Learned estimates of DFT results for real and hypothetical materials (not calculations)

With ML-r2SCAN+U, we obtain for a neutral Sr vacancy in Sr2Ti6O13 (P2/m) (Sr-rich) a defect formation energy of 3.74 eV.
With ML-r2SCAN meta-GGA, we obtain for a neutral vacancy on the Ga sublattice (VGa) in orthorhombic GaRu2Sc (Pnma) (Ga-rich) a defect formation energy of 2.72 eV.